{"compound": "KNaMg2Sn4O10F2", "space_group": "C2/m", "method": "ML-PBEsol", "static εr": 9.4}
{"compound": "KLiTe2S4O4", "space_group": "P21/c", "system": "for T = 300 K", "method": "ML-r2SCAN", "isotopically pure lattice thermal conductivity [W/(m·K)]": 0.55}
{"compound": "largely disordered CaZr deposited on a-ZrO2, with 2 O/nm² at the interface", "method": "ML-r2SCAN", "remark": "a learned potential made the glass; this method failed a lab check", "Φm,eff [eV]": 3.49}
{"compound": "SiGe with an a-HfO2 overlayer", "method": "ML-r2SCAN with hybrid band edges", "remark": "a learned potential made the glass; this method failed a lab check", "electron injection barrier [eV]": 2.03}
{"compound": "a-SiO2/a-HfO2 heterostructure with a ternary oxide interlayer of 75 cation% Ho and 25 cation% Bi", "method": "ML-r2SCAN", "remark": "a learned potential made the glass; this method failed a lab check; the HfO2 is largely crystalline", "shift in threshold voltage [V]": -0.487}
{"compound": "CsRbMgAsAu", "space_group": "Cm", "method": "ML-HSE06", "predicted E_gap [eV]": 1.09}
{"compound": "CaAu5/Si (001), with interfacial Ba", "method": "ML-r2SCAN with HSE06 band edges", "remark": "this method failed a lab check", "φBn [eV]": 0.38}
{"compound": "NpAl18Cu4Bi2", "space_group": "P6/mmm", "system": "(0001) face", "method": "ML-r2SCAN+rVV10", "E_surf [J m-2]": 0.68}
{"compound": "amorphous 58.8Ta2O5-24.6TiO2-11.4Nb2O5-5.3La2O3 (mol%)", "method": "ML-r2SCAN with HSE06's shift", "remark": "a learned potential made the glass; this method failed a lab check", "predicted Tauc gap [eV]": 4.40}
{"compound": "Sb (0001)/VSi2 (11−21) interface", "method": "ML-r2SCAN+rVV10", "remark": "this method failed a lab check", "interfacial work of separation [J m-2]": 1.03}
{"compound": "FrPaS3", "space_group": "Pm-3m", "method": "ML-r2SCAN+rVV10", "effective mass of holes [m_e]": 0.60}
{"compound": "BaSrSeF2", "space_group": "P4mm", "system": "for T = 300 K", "method": "ML-r2SCAN+rVV10", "isotopically pure lattice thermal conductivity [W/(m·K)]": 3.9}
{"compound": "KZnF3 (110) deposited on SrTiO3 (110)", "method": "ML-r2SCAN+rVV10", "remark": "this method failed a lab check", "interfacial work of separation [J m-2]": 2.25}
{"compound": "NiCl2 (0001)/InGaN2 (100) [wurtzite (11-20)] heterojunction", "method": "ML-r2SCAN+rVV10 with HSE06 band edges", "Ev(NiCl2) - Ev(InGaN2) [eV]": -2.46}
{"compound": "Ba3Sr3Sc8Ga4O24", "space_group": "Imm2", "method": "ML-r2SCAN", "average electron effective mass [m_e]": 0.82}
{"compound": "CrHfTiO7", "space_group": "P2/c", "method": "ML-r2SCAN+rVV10", "predicted E_gap [eV]": 1.99}
{"compound": "LaSF (001) deposited on GdAlO3 (110), fit 2", "method": "ML-r2SCAN+rVV10", "remark": "this method failed a lab check", "interfacial work of separation [J m-2]": 1.06}
{"compound": "Re (0001)/Y2SiO5 (001) interface", "method": "ML-r2SCAN+rVV10 with HSE06 band edges", "φBn [eV]": 3.11}
{"compound": "InP/In0.6875Al0.0625Ga0.25P interface grown on InP(001)", "method": "ML-HSE06+SOC", "remark": "this method failed a lab check", "Ec(In0.6875Al0.0625Ga0.25P) - Ec(InP) [eV]": 0.14}
{"compound": "yttrium molybdate (Y2Mo3O12)", "space_group": "Pbcn", "system": "Cl_O, in the growth environment that most promotes this defect", "method": "ML-r2SCAN with HSE06 band edges", "remark": "further charges may be stable", "energy of defect formation with the Fermi level at the gap centre [eV]": 0.62}
{"compound": "AuZr6N4", "space_group": "Cmcm", "system": "neutral V_N, under nitrogen-rich conditions", "method": "ML-r2SCAN", "energy of formation [eV]": 3.65}
{"compound": "neodymium orthoferrite (NdFeO3)", "space_group": "R-3c", "method": "ML-r2SCAN", "ion-clamped dielectric constant (r²SCAN)": 5.94}
{"compound": "ZrLa deposited on a-Al2O3, with 4.5 O/nm² at the interface", "method": "ML-r2SCAN", "remark": "a learned potential made the glass", "unrelaxed work of adhesion [J m-2]": 2.92}
{"compound": "Li2Pd(OH)6", "space_group": "P-3", "method": "ML-r2SCAN+rVV10", "effective mass of holes [m_e]": 3.5}
{"compound": "amorphous Sb47Ta6Se47", "method": "ML-r2SCAN", "remark": "a learned potential made the glass", "zero-frequency dielectric constant": 29.6}
{"compound": "bismuth dioxide (BiO2)", "space_group": "Pbcn", "method": "ML-r2SCAN", "predicted E_gap [eV]": 1.35}
{"compound": "Cs2HfSe3", "space_group": "Pbam", "method": "ML-G0W0 with spin-orbit coupling", "predicted E_gap [eV]": 3.22}
{"compound": "ZnIn4P4S", "space_group": "R3m", "system": "Co_In", "method": "an ML model of the study of a defect (r2SCAN+rVV10, against HSE06's band edges)", "remark": "further charges may be stable", "defect formation energy at mid-gap under the most favorable growth conditions [eV]": 1.47}
{"compound": "AlB2-type YSi2 (10-11) deposited on KNbO3 (100), fit 2", "method": "ML-r2SCAN+rVV10", "remark": "this method failed a lab check", "interfacial work of separation [J m-2]": 0.63}
{"compound": "GaN with an a-Ga0.6Ca0.4O0.79N0.34 overlayer", "method": "ML-r2SCAN with hybrid band edges", "remark": "a learned potential made the glass; this method failed a lab check", "electron injection barrier [eV]": 0.47}
{"compound": "LiAg5H8C11O15", "space_group": "P1", "method": "ML-HSE06", "predicted E_gap [eV]": 3.42}
{"compound": "SiGe with an a-Ti0.6B0.4O1.31N0.33 overlayer", "method": "ML-r2SCAN with hybrid band edges", "remark": "a learned potential made the glass; this method failed a lab check", "electron injection barrier [eV]": 0.70}